# Output of a DFT surrogate for real and hypothetical materials (not simulated directly)

[an ML model of a dielectric-dependent hybrid+SOC] SrSnO₃/Ba₀.₅Ca₀.₅Hf₀.₇₅Ti₀.₂₅O₃, (001) orientation, at the in-plane lattice constant of Ba₀.₅Pb₀.₅SnO₃ (remark: this method failed a lab check): hole barrier from the first layer into the second = -0.3 eV
[ML-r²SCAN] amorphous Ge33Te48Se19 (remark: a learned potential made the glass): static dielectric constant = 20
[ML-r²SCAN] Ag₃O₄ (space group R-3), paired Ag-on-O and O-on-Ag antisites, charge: 0: energy to exchange two nearby atoms = 2.6 eV
[ML-r²SCAN] ErTeO₄Br (space group Imm2): shear modulus = 32 GPa
[ML-r²SCAN] Nd₂HfS₅ (space group Pnma): hole mass = 0.7 m_e
[ML-HSE06, on the structure from r²SCAN+U+rVV10] C₁₄H₁₂N₄O₃S (space group P2₁): electronic permittivity = 3.1
[ML-r²SCAN+rVV10] CsYMgSe₃ (space group Cmcm): estimated band gap = 2.9 eV
[ML-HSE06+SOC] Zn0.6875Mg0.3125S0.4375Se0.5625/In0.4375Al0.0625Ga0.5P on InP(001) (remark: this method failed a lab check): hole barrier from the first layer into the second = -0.8 eV
[ML-r²SCAN] NaLaNb₄O₁₂ (space group I4/mmm): electronic permittivity by r2SCAN = 5.5
[ML-r²SCAN] Yb₈Cu₂Pt (space group C2/m): plasma frequency = 1.8 eV
[ML-DD-RSH-CAM] Zn₂Si₄GeAs₁₀ (space group I-4), Vac_{As} (remark: further charges may be stable): transition level above valence band (+1/0) = 0.2 eV
[ML-HSEsol] RbSrTlMoO₆ (space group Pna2₁): estimated band gap = 3.1 eV
[ML-r²SCAN] FeCoSi₂ (space group P2₁), (001) slab: work function = 4.6 eV
[ML-r²SCAN+rVV10] melt-quenched amorphous Bi₀.₅₈Nb₀.₄₂ON₀.₆₁ (remark: a learned potential made the glass): formation energy = -1.6 eV/atom
[ML-HSE06] CaAg2GeSe4 (space group Pmn21): estimated band gap = 1.7 eV
[ML-HSE06+SOC] Ge₀.₇₁₈₇₅Si₀.₂₈₁₂₅/Ge, (001) orientation, at the in-plane lattice constant of AlAs₀.₃₇₅P₀.₆₂₅ (remark: this method failed a lab check): hole barrier from the first layer into the second = -0.3 eV
[ML-HSE06] K3TaO4 (space group Pmn21), (100) surface, from the bulk band edges: ionization energy = 5.2 eV
[ML-r²SCAN] Na₈TiP₄ (space group Fd-3m), (110) slab: surface energy = 0.5 J/m²
[ML-r²SCAN+rVV10] Au(001)/orthorhombic perovskite-structured CaTiO₃(001) (remark: this method failed a lab check): work of separation = 0.8 J/m²
[ML-r²SCAN with hybrid band edges] 4H-SiC with a Si₀.₈B₀.₂O₁.₉ overlayer (remark: a learned potential made the glass; this method failed a lab check): electron barrier = 3.3 eV
[ML-r²SCAN+rVV10] ZrS₃ monolayer in contact with Al(100): unrelaxed work of separation = 0.7 J/m²
[ML-r²SCAN+U] CsRbTl₂Ni₂Mo₂V₂O₁₀(PO₄)₂ (space group P2₁/m): estimated band gap = 2.5 eV
[ML-r²SCAN+rVV10] melt-quenched amorphous (WO₃)₀.₅₈₁(GeO₂)₀.₃₀₂(Al₂O₃)₀.₁₁₇ (remark: a learned potential made the glass): Young's modulus = 42 GPa
[ML-r²SCAN] TiNi₄Zn₃ (space group Pmma): phonon-limited resistivity at 300 K = 19 μΩ cm
[ML-r²SCAN] CsLiMgH₄ (space group P4/nmm): electron effective mass = 0.5 electron masses
[ML-r²SCAN+rVV10 with HSE06 band edges] hexagonal SrAg₅(0001) on an orthorhombic BaZnOS(010) substrate (remark: this method failed a lab check): electron barrier = 0.7 eV
[ML-r²SCAN] Ga₃PSe₃ (space group Pmn2₁), (132) slab: ionization energy = 5.9 eV
[ML-r²SCAN] GdW₄As₁₂ (space group Im-3) (remark: without LO-TO splitting): highest zone-center phonon = 257 cm⁻¹
[ML-r²SCAN with HSE06 band edges] CaAgScSe₃ (space group P2₁/m), Li_{Ca}, growth conditions most conducive to defect formation (remark: further charges may be stable): formation energy with Fermi level in mid gap = -0.2 eV
[ML-r²SCAN] MgZr5Ni6 (space group Immm): plasma frequency = 3.3 eV
[ML-r²SCAN+rVV10] melt-quenched amorphous Sn₀.₅₇Si₀.₂₅Al₀.₁₈O₁.₁₂N₀.₅₃ (remark: a learned potential made the glass): density = 5.2 g/cm³
[ML-r²SCAN+rVV10] LaBe₂N₂ (space group P4/mbm): formation energy = -1.2 eV per atom